# Neural-network predictions for possibly hypothetical materials (not simulated directly)

ML-r²SCAN predicts that the V–Zn antisite pair in Zn₂V₂S₇ (C2/c) (charge: 0) has a swap energy ΔE_swap for two nearby atoms of 1.55 eV.
ML-r²SCAN gives the Cu–Pd antisite pair in VPd₆Cu (P4/mmm) (charge: 0) a swap energy ΔE_swap for two nearby atoms of 0.04 eV.
ML-r²SCAN gives the Sb–Li antisite pair in LiBaSbS₃ (Pbam) (charge: 0) a swap energy ΔE_swap for two nearby atoms of 1.58 eV.
ML-r²SCAN predicts that Rh and In on each other's sites in CaRhIn (Pnma) (charge: 0) has a swap energy ΔE_swap for two nearby atoms of 1.58 eV.
ML-r2SCAN+rVV10 gives P and Rb on each other's sites in Cs3Rb2AgP2 (P63/mmc) (charge: 0) a swap energy ΔE_swap for two nearby atoms of 2.58 eV.
ML-r²SCAN gives the Au–Mn antisite pair in MnAgAu₂ (I-4m2) (charge: 0) a swap energy ΔE_swap for two nearby atoms of 0.14 eV.
ML-r2SCAN+rVV10 gives the Sn–Te antisite pair in SnTe (tin(II) telluride) (Pnma) (charge: 0) a swap energy ΔE_swap for two nearby atoms of 1.93 eV.
ML-r²SCAN gives the Mg–Hf antisite pair in Y₂Hf₃Mg₂ZrN₈ (Imma) (charge: 0) a swap energy ΔE_swap for two nearby atoms of -0.29 eV.
ML-r²SCAN predicts that the Co–Pa antisite pair in Y₂PaCo₂ (C2/c) (charge: 0) has a swap energy ΔE_swap for two nearby atoms of 2.58 eV.
ML-r²SCAN gives V and O on each other's sites in Si2OV2 (Cmc21) (charge: 0) a swap energy ΔE_swap for two nearby atoms of 4.58 eV.
ML-r2SCAN+U predicts that the Ag–Ga antisite pair in Ag₂GaCrO₄ (P-3m1) (charge: 0) has a swap energy ΔE_swap for two nearby atoms of 4.74 eV.
ML-r²SCAN predicts that the Cs–Os antisite pair in Cs₂OsO₂Cl₄ (I4/mmm) (charge: 0) has a swap energy ΔE_swap for two nearby atoms of 5.65 eV.
ML-r²SCAN predicts that the B–Si antisite pair in Nb₅Si₃B (P6₃/mcm) (charge: 0) has a swap energy ΔE_swap for two nearby atoms of 2.74 eV.
ML-r²SCAN predicts that the Ga–Ir antisite pair in ZrIr₃Ga₄ (P6₃/m) (charge: 0) has a swap energy ΔE_swap for two nearby atoms of 1.48 eV.
ML-r²SCAN predicts that Ni and Sn on each other's sites in BaNiSn3 (I4mm) (charge: 0) has a swap energy ΔE_swap for two nearby atoms of 1.67 eV.
ML-r²SCAN predicts that the Bi–Zn antisite pair in BiZnO₃ (P-1) (charge: 0) has a swap energy ΔE_swap for two nearby atoms of 1.33 eV.
ML-r²SCAN gives the Au–Sc antisite pair in La₂Sc₃Ni₈Au₁₂ (I4₁md) (charge: 0) a swap energy ΔE_swap for two nearby atoms of 1.07 eV.
ML-r²SCAN predicts that Au and Sb on each other's sites in ScAuSb (F-43m) (charge: 0) has a swap energy ΔE_swap for two nearby atoms of 1.43 eV.
ML-r²SCAN gives Ge and Mg on each other's sites in Sr6Mg2In2GePd (P4/mmm) (charge: 0) a swap energy ΔE_swap for two nearby atoms of 0.27 eV.
ML-r²SCAN gives the Ti–Au antisite pair in Ti₃AuSb₅ (P4/mbm) (charge: 0) a swap energy ΔE_swap for two nearby atoms of 1.24 eV.
ML-r²SCAN gives the Ca–Sc antisite pair in CaScNi₄ (F-43m) (charge: 0) a swap energy ΔE_swap for two nearby atoms of 0.05 eV.
ML-r2SCAN+rVV10 gives the Os–Se antisite pair in OsAs₂Se (P1) (charge: 0) a swap energy ΔE_swap for two nearby atoms of 4.02 eV.
ML-r²SCAN predicts that the La–Ge antisite pair in La₃Ge₅ (Cmcm) (charge: 0) has a swap energy ΔE_swap for two nearby atoms of 2.71 eV.
ML-r²SCAN predicts that Ga and B on each other's sites in LaRu2Ga2B (P4/mmm) (charge: 0) has a swap energy ΔE_swap for two nearby atoms of 2.49 eV.